Values estimated by a neural network for materials that may not exist (not simulated directly).

| formula | space group | functional | remark | predicted E$_g$ [eV] |
|---|---|---|---|---|
| C$_{14}$H$_{13}$NO$_3$S | P$\bar{1}$ | ML-HSE06 | - | 3.91 |
| C$_{14}$H$_8$Ni$_2$N$_{14}$ | P2$_1$/c | ML-HSE06 | - | 3.33 |
| SrLu$_2$S$_4$ | Pnma | ML-HSE06+D3 | - | 2.68 |
| Mg3Rh2H12 | Fmm2 | ML-HSE06 | - | 3.47 |
| Ag$_2$HgBr$_4$ | I$\bar{4}$ | ML-HSE06 | - | 2.13 |
| Sr$_4$N$_2$AtBr | R$\bar{3}$m | ML-HSE06 | - | 2.67 |
| Pb$_2$VO(AsO$_4$)$_2$ | P2$_1$/c | ML-HSE06 | - | 3.63 |
| Li$_2$CrO$_3$ | C2/m | ML-HSE06 | - | 2.37 |
| FrHCl$_2$ | Immm | ML-HSE06 | - | 6.29 |
| ordered BeSe$_{0.75}$S$_{0.25}$ | P$\bar{4}$m2 | ML-HSE06 with spin-orbit coupling | - | 3.32 |
| ScAgYTaO6 | F-43m | ML-HSE06 | - | 3.91 |
| C16Na15N3O | P-1 | ML-HSE06 | - | 2.38 |
| Rb3Sr2US6 | C2/m, monoclinic | ML-HSE06 | - | 2.87 |
| Cs$_7$TiB$_7$O$_{16}$ | Cmm2 | ML-HSE06 | - | 5.30 |
| AgNaMoO$_4$ | F$\bar{4}$3m | ML-HSE06 | - | 4.45 |
| NaGaAs | C2/m | ML-DD-r²SCANH with spin-orbit coupling | - | 0.96 |
| LiEuAsS3 | P21/c | ML-HSE06 | - | 1.79 |
| C$_{12}$H$_{24}$La$_2$F$_8$Li$_5$NdO$_{21}$ | R32 | ML-HSE06 | 4f levels left out | 7.10 |
| Pu$_3$Sn$_2$F$_{18}$ | I4$_1$ | ML-HSE06 | - | 0.08 |
| ZnSc$_2$CrO$_6$ | P2$_1$/c | ML-HSE06 | - | 2.38 |
| Am$_2$HgS$_4$ | Pnma | ML-HSE06 | - | 1.01 |
| Ca2P2Te6 | P21/c | ML-G0W0 with spin-orbit coupling | - | 2.05 |
| Co$_5$CuPoTe$_9$ | F$\bar{4}$3m | ML-HSE06 | - | 0.00 |
| BaAu$_2$GeSeO$_3$ | P1 | ML-HSE06 | - | 1.84 |